FeHgMo2O7 (P-1); ML-hybrid DFT (HSE06); estimated VBM–CBM gap 1.67 eV
amorphous Bi66La18Ta16 oxide; ML-r2SCAN+rVV10 (remark: a learned potential made the glass); energy of formation -2.11 eV atom⁻¹
(10-10) Ge5C2N4 surface (P6_3cm); ML-DFT (r2SCAN); valence band maximum below the vacuum level 5.41 eV
Sb2Te3(0001)/CaCO3(0001) junction; ML-r2SCAN+rVV10 with HSE06 band edges; valence-band offset (Sb2Te3 minus CaCO3) 2.50 eV